β-(Al₀.₃₇₅Ga₀.₆₂₅)₂O₃/β-Al₀.₂₅In₀.₅Ga₁.₂₅O₃ heterojunction, pseudomorphic on β-Al₀.₇₅Ga₁.₂₅O₃(010) | an ML model of a dielectric-dependent hybrid with spin–orbit coupling (remark: this method failed a lab check) | VBO (β-Al₀.₇₅Ga₁.₂₅O₃ relative to β-Al₀.₂₅In₀.₅Ga₁.₂₅O₃) -0.2 eV
HfGa3 on InAlAs2(001) | ML-DFT-r2SCAN | interfacial energy 0.7 J/m^2
AlAsSb (Sb content 12.5%)/In₀.₂₅Al₀.₅₆₂₅Ga₀.₁₈₇₅As heterojunction, pseudomorphic on Si₀.₅Ge₀.₅(001) | ML-HSE06 with spin–orbit coupling (remark: this method failed a lab check) | CBO (In₀.₂₅Al₀.₅₆₂₅Ga₀.₁₈₇₅As relative to AlAs₀.₈₇₅Sb₀.₁₂₅) 0.2 eV
Os₃Nb/amorphous HfO₂, with 7 interfacial O atoms per nm² | ML-DFT-r2SCAN (remark: a learned potential made the glass; this method failed a lab check) | WF_eff 4.9 eV
monolayer PdSe₂/NbN(100) | ML-r2SCAN+rVV10 | unrelaxed interfacial cleavage energy 2.6 J/m^2
Hf₄ZnNC₂ (P6̄m2) | ML-DFT-PBEsol | shear modulus of elasticity 110 GPa
ScCu on β-Ga2O3(100) | ML-r2SCAN with HSE06 band edges (remark: this method failed a lab check) | n-type SBH 0.0 eV
monolayer BiOI/VTe₂ | ML-r2SCAN+rVV10 with HSE06 band edges (remark: this method failed a lab check) | n-type SBH 0.0 eV
Zr8S13Cl (R3), (4-3-11) surface | ML-DFT-r2SCAN | γ_surf 0.4 J/m^2
Mn₂O(SO₄) (I4₁/amd) | ML-r2SCAN+U | bulk modulus B 104 GPa
Hf₂TiZnN (R3̄m) | ML-r2SCAN+rVV10 | E_f -0.9 eV atom⁻¹
CaNb₂O₆(010) [Pbcn]/V₂O₅(001) [P2₁/m] heterointerface | ML-r2SCAN+rVV10 with HSE06 band edges | VBO (CaNb₂O₆ relative to V₂O₅) 1.3 eV